# Output of a DFT surrogate (not simulated directly)

With ML-r²SCAN on a learned potential's paths, we obtain for interstitial gallium diffusion in YAu2Ga4 (I4/mmm) (path: the easiest) a migration barrier Em of 0.29 eV. Calculations on yttrium diffusion via vacancies in Y3In18Cu8Ag4 (P1) (path: the easiest) with ML-r²SCAN on a learned potential's paths yield a migration barrier Em of 2.51 eV. Calculations on hafnium diffusion via vacancies in ordered Hf0.75Zr0.25O2 (Pnnn) (ion charge: 2, path: the easiest) with ML-r²SCAN on a learned potential's paths yield a migration barrier Em of 3.18 eV. Calculations on Co migration by the vacancy mechanism in Co7Ge3 (C2/m) (path: the easiest) with ML-r²SCAN on a learned potential's paths yield a migration barrier Em of 1.16 eV. With ML-r²SCAN on a learned potential's paths, we obtain for oxygen diffusion via vacancies in Rb2UO4 (I4/mmm) (ion charge: -2, path: the easiest) a migration barrier Em of 0.68 eV. With ML-r²SCAN on a learned potential's paths, we obtain for thulium diffusion via vacancies in pyrochlore Tm2Sn2O7 (ion charge: 3, path: the easiest) a migration barrier Em of 2.74 eV. Calculations on boron diffusion via vacancies in B7W3N5O12 (R3m) (ion charge: 2, path: the easiest) with ML-r²SCAN on a learned potential's paths yield a migration barrier Em of 2.47 eV. Calculations on Sn migration by the interstitial mechanism in Fe6ZnSn (I41/amd) (path: the easiest) with ML-r²SCAN on a learned potential's paths yield a migration barrier Em of 0.42 eV. Calculations on Cu migration by the vacancy mechanism in Hf5V2CuNiO16 (C2) (charge: 2, path: the easiest) with ML-r²SCAN+U on a learned potential's paths yield a migration barrier Em of 1.48 eV. Calculations on O migration by the vacancy mechanism in Cs3La2YO6 (C2/m) (charge: -2, path: the easiest) with ML-HSE06 on a learned potential's paths yield a migration barrier Em of 0.75 eV. With ML-r²SCAN on a learned potential's paths, we obtain for Cu migration by the vacancy mechanism in Ba2CuZnO2Se2 (P3m1) (path: the easiest) a migration barrier Em of 0.91 eV. With ML-r²SCAN on a learned potential's paths, we obtain for interstitial oxygen diffusion in Rb2MoO4 (I4/mmm) (path: the easiest) a migration barrier Em of 0.90 eV. Calculations on beryllium diffusion via vacancies in ordered BeSe0.875Te0.125 (F-43m) (ion charge: 2, path: the easiest) with ML-r²SCAN on a learned potential's paths yield a migration barrier Em of 1.62 eV. Calculations on Al migration by the vacancy mechanism in Mn3AlN2 (P63/mmc) (path: the easiest) with ML-r²SCAN on a learned potential's paths yield a migration barrier Em of 0.90 eV. Calculations on sulfur diffusion via vacancies in BiS2 (P2_1/c) (ion charge: -2, path: the easiest) with ML-r²SCAN+U on a learned potential's paths yield a migration barrier Em of 0.60 eV. Calculations on molybdenum diffusion via vacancies in HfMo2 (Fd-3m) (path: the easiest) with ML-r²SCAN on a learned potential's paths yield a migration barrier Em of 1.33 eV. Calculations on interstitial phosphorus diffusion in CsGaSi3P4 (P2_1/m) (path: the easiest) with ML-r²SCAN+rVV10 on a learned potential's paths yield a migration barrier Em of 0.76 eV. Calculations on interstitial magnesium diffusion in MgMoN2 (P6_3mc) (path: the easiest) with ML-r²SCAN on a learned potential's paths yield a migration barrier Em of 0.70 eV. With ML-r²SCAN on a learned potential's paths, we obtain for Ag migration by the vacancy mechanism in Ca2MgAg3 (P-3m1) (path: the easiest) a migration barrier Em of 0.59 eV. Calculations on interstitial aluminum diffusion in Sr2Al3Si (Fmmm) (path: the easiest) with ML-r²SCAN on a learned potential's paths yield a migration barrier Em of 0.67 eV. With ML-HSE06 on a learned potential's paths, we obtain for oxygen diffusion via vacancies in Sr2Hf7O16 (R-3) (ion charge: -2, path: the easiest) a migration barrier Em of 0.86 eV. Calculations on silver diffusion via vacancies in Ba2Ag2NiS2Se2 (I4/mmm) (ion charge: 1, path: the easiest) with ML-HSE06 on a learned potential's paths yield a migration barrier Em of 0.23 eV. Calculations on copper diffusion via vacancies in CuGaGeP3 (C222_1) (path: the easiest) with ML-r²SCAN+rVV10 on a learned potential's paths yield a migration barrier Em of 1.22 eV. With ML-r²SCAN on a learned potential's paths, we obtain for Be migration by the interstitial mechanism in BeS (F-43m) (charge: 2, path: the easiest) a migration barrier Em of 0.77 eV. Calculations on interstitial iron diffusion in Fe6Pt4RhAu2 (P-4m2) (path: the easiest) with ML-r²SCAN on a learned potential's paths yield a migration barrier Em of 0.62 eV. Calculations on interstitial ruthenium diffusion in ScVRu2 (Fm-3m) (path: the easiest) with ML-r²SCAN on a learned potential's paths yield a migration barrier Em of 0.40 eV. With ML-r²SCAN+rVV10 on a learned potential's paths, we obtain for As migration by the interstitial mechanism in Ba5Hf2As6 (Pbam) (path: the easiest) a migration barrier Em of 0.87 eV. Calculations on tin diffusion via vacancies in SnZrO3 (Pbam) (ion charge: 2, path: the easiest) with ML-HSE06 on a learned potential's paths yield a migration barrier Em of 1.87 eV. Calculations on interstitial oxygen diffusion in As2O2Te (I4/mmm) (ion charge: -2, path: the easiest) with ML-r²SCAN+U on a learned potential's paths yield a migration barrier Em of 0.41 eV. Calculations on interstitial zinc diffusion in ZnSiP2 (I-42d) (ion charge: 2, path: the easiest) with ML-r²SCAN on a learned potential's paths yield a migration barrier Em of 0.33 eV. Calculations on Ca migration by the vacancy mechanism in Ca3W2O9 (C2/c) (charge: 2, path: the easiest) with ML-HSE06 on a learned potential's paths yield a migration barrier Em of 0.90 eV. Calculations on tantalum diffusion via vacancies in Ta2V3SbO15 (Pnn2) (ion charge: 2, path: the easiest) with ML-HSE06 on a learned potential's paths yield a migration barrier Em of 2.59 eV.